Estimated by a model fitted to DFT

P43212 ZnP2(001) on Fm-3m Rb2PtCl6(100) by estimated r2SCAN+rVV10 → work per unit area to separate the interface into two free surfaces 0.34 J/m2
cubic Ta(111)/cubic ZrRh3(111) interface by estimated r2SCAN+rVV10 → work per unit area to separate the interface into two free surfaces 4.63 J/m2
hexagonal Cd(0001)/orthorhombic BiCuS2(001) interface by estimated r2SCAN+rVV10 (remark: this method failed a lab check: work of separation) → work per unit area to separate the interface into two free surfaces 0.57 J/m2
Im-3 IrP3(100) on P-4m2 Si3Ge(110) [diamond structure (100)] by estimated r2SCAN+rVV10 → work per unit area to separate the interface into two free surfaces 1.82 J/m2
Pt3Sn(111)/Ta-ended aluminium diboride-structured TaB2(0001) stack by estimated r2SCAN+rVV10 (remark: this method has passed no lab check, and failed one on pairs that react) → reversible work per unit area to separate the interface into two free surfaces 4.72 J/m2
cubic Rh(100)/tetragonal Hf5Te4(110) interface by estimated r2SCAN+rVV10 → work per unit area to separate the interface into two free surfaces 2.97 J/m2
cubic RbBr(100)/cubic KCl(100) interface by estimated r2SCAN+rVV10 → work per unit area to separate the interface into two free surfaces 0.19 J/m2
R-3m Ti5Al2C3(0001) on F-43m GaN(111)A by estimated r2SCAN+rVV10 (remark: this method failed a lab check: work of separation) → work per unit area to separate the interface into two free surfaces 5.1 J/m2
tetragonal MnPd(101)/rhombohedral KYS2(0001) interface by estimated r2SCAN+rVV10 (remark: this method failed a lab check: work of separation) → work per unit area to separate the interface into two free surfaces 0.39 J/m2
orthorhombic TaNi3(100)/cubic Ta(110) interface by estimated r2SCAN+rVV10 → work per unit area to separate the interface into two free surfaces 5.16 J/m2
cubic PtIn2(110)/hexagonal AlB2(10-11) interface by estimated r2SCAN+rVV10 → work per unit area to separate the interface into two free surfaces 1.78 J/m2
hexagonal V2GaC(0001)/monoclinic Nb2O5(001) interface by estimated r2SCAN+rVV10 (remark: this method failed a lab check: work of separation) → work per unit area to separate the interface into two free surfaces 2.86 J/m2
I4/mmm ZrH2(101) on I4/m Ti5Se4(110) by estimated r2SCAN+rVV10 → work per unit area to separate the interface into two free surfaces 1.28 J/m2
hexagonal Ti3Al(0001)/hexagonal AlTi4N3(0001) interface by estimated r2SCAN+rVV10 → work per unit area to separate the interface into two free surfaces 4.88 J/m2
tetragonal IrO2(100)/orthorhombic PtO2(100) interface by estimated r2SCAN+rVV10 (remark: this method failed a lab check: work of separation) → work per unit area to separate the interface into two free surfaces 4.85 J/m2
P63/mmc PtSb(10-10) on P-3m1 SnSe2(0001) by estimated r2SCAN+rVV10 (remark: this method failed a lab check: work of separation) → work per unit area to separate the interface into two free surfaces 0.3 J/m2